At the ML-r²SCAN+rVV10 with HSE06 band edges level, orthorhombic SrV2O6(001) on an orthorhombic InPO4(010) substrate shows a valence offset (film less substrate) of 0.4 eV.